Q: What does ML-r2SCAN+rVV10 give for cubic TiN(100)/TmO(0001) [P63/mmc]?
A: The shortest nearest-neighbour distance across the interface is 2.25 Å.

Q: What does ML-r2SCAN+rVV10 give for hexagonal Hf(0001)/orthorhombic Gd3NbO7(010)?
A: The shortest nearest-neighbour distance across the interface is 2.04 Å.

Task: estimate the ML-r2SCAN+rVV10 result for P63/mmc Be(0001) on P63mc CuI(10-10).
Answer: shortest nearest-neighbour distance across the interface 2.25 Å

Q: What does ML-r2SCAN+rVV10 give for β-WP2(021)/fcc Au(111), fit 4?
A: The shortest nearest-neighbour distance across the interface is 2.33 Å.